Machine-learning estimates, not calculations

Calculations on the Zn_Si-V_Si pair in α-quartz SiO2 (P3221) with estimated HSE06 yield a neutral-state association energy of 2.68 eV.
Calculations on the Hf_Zr-W_Zr complex in m-ZrO2 with estimated HSE06 yield a binding energy (positive if they attract) (Hf_Zr(0) + W_Zr(0) → Hf_Zr–W_Zr(0)) of 0.02 eV.
Calculations on the Au-on-Si substitution next to substitutional Sn on the Si site in silicon with estimated HSE06 yield a binding energy (positive if they attract) (Au_Si(0) + Sn_Si(0) → Au_Si–Sn_Si(0)) of 0.22 eV.
With ML-predicted HSE06, we obtain for the V_Ga-O_i complex in alpha-GaN (remark: shallow levels aren't counted) a ε(0/-1) referenced to the valence band edge of 1.64 eV.
Calculations on Cr(i)(+6) in polar orthorhombic HfO2 with estimated HSE06 yield a diffusion barrier of 2.45 eV.
With ML-HSE06, we obtain for a complex of a vacancy on the Ga site and a K interstitial in zinc-blende GaAs (F-43m) (remark: shallow levels aren't counted) a thermodynamic charge transition level (-1/-2) from the valence band of 0.19 eV.
Calculations on the N_i defect next to a single Li atom replacing Si in 4H-SiC with surrogate HSE06 (remark: shallow levels aren't counted) yield a ε(+1/0) − E_V of 0.54 eV.
Calculations on one Sn atom in place of a host Ga atom and an extra Mn atom between lattice sites side by side in β-Ga2O3 with ML-HSE06 yield an energy lowering upon pairing, Sn_Ga(+1) + Mn_i(+2) → Sn_Ga–Mn_i(+3) of -0.94 eV.